Approximate values: calculated results with some random noise added.

The upper limit of the migration energy for three-dimensional diffusion that approximate r²SCAN assigns to F migration by the interstitial mechanism in GeO2 (P42/mnm, rutile, charge -1) is 1.32 eV.
Method: approximate r²SCAN; property: Eb (solute–vacancy, positive = attractive); structure: vacancy-mediated gold diffusion on the iridium sublattice in iridium; value: 0.4 eV.
System: the (Y_Sn–Y_Sn) defect complex in tetragonal stannous oxide; functional: approximate HSE; metastable donor ionization energy (+/0): about 0.67 eV.
The approximate r2SCAN with HSE06 band edges data give the Schottky barrier to the valence band for WIr3 on 4H-SiC(000-1) (remark: this method failed its lab check) as about 0.46 eV.
Going by approximate HSE, the binding energy of the complex for neutral defects (positive means attraction) for N on C's site next to a vacancy of Si in 4H-SiC (P63mc) (remark: N_C–v_Si can rearrange into a lower defect; v_Si can rearrange into a lower defect) should be about 3.7 eV.
The Ev(GaAs) - Ev(In₀.₆₈₇₅Ga₀.₃₁₂₅P) obtained with approximate HSE06 + spin-orbit coupling for the junction between GaAs and InₓGa₁₋ₓP (x = 0.6875), strained to Al₀.₅Ga₀.₅As (001) is 0.22 eV.
This section concerns the (F_O–Hf_Al) defect complex in sapphire (aluminium oxide), whose binding energy of the complex for neutral defects (positive means attraction) in approximate HSE is about 2.50 eV.
The predicted Ec(MgTe₂) - Ec(HfO₂) for cubic MgTe₂(100) on top of tetragonal HfO₂(001), using approximate r2SCAN+rVV10 with HSE06 band edges, is about -1.09 eV.
[approximate HSE] The Em (3D) for Hf migration by the interstitial mechanism in GaP (F-43m, zinc-blende, charge +4) is 1.87 eV.
This section concerns PtTeSe on phosphorene, whose Ec(PtTeSe) - Ec(phosphorene) in approximate r2SCAN+rVV10 with HSE06 band edges is -0.60 eV.
Property: unrelaxed separation energy per unit area; system: Au(110)/TiS₃ monolayer; approximate r2SCAN+rVV10 value: about 0.88 J/m^2.
Approximate r2SCAN+rVV10 with HSE06 band edges predicts the Ev(WSi₂N₄) - Ev(PbBi₂Te₄) for monolayer PbBi₂Te₄ stacked on monolayer WSi₂N₄ (remark: this method failed a lab check: barrier for holes) to be -0.28 eV.
Turning to vacancy-mediated phosphorus diffusion on the arsenic sublattice in boron arsenide (F4̄3m, zinc-blende, charge state -1, unpaired electrons: 2) (remark: In r2SCAN the search met a form with two or more host atoms on other elements' sites, 4.1 eV under the path's top), the approximate r²SCAN Em (3D) amounts to about 6.66 eV.
The donor ionization energy (+/0) that approximate HSE assigns to the (Be_Ga–Ti_Ga) defect complex in beta-gallia is about 3.4 eV.
For a system consisting of vacancy-mediated magnesium diffusion on the titanium sublattice in titanium (P6₃/mmc, hcp), the approximate r²SCAN vacancy formation energy is about 2.20 eV.
For Fd-3m PrMg2(111) on I41/a BaAu2O4(100) (remark: this method failed a lab check: a barrier's change between two metals on one substrate; 4f levels left out), the Schottky barrier to the valence band at the approximate r2SCAN+rVV10 with HSE06 band edges level of theory is about 1.77 eV.
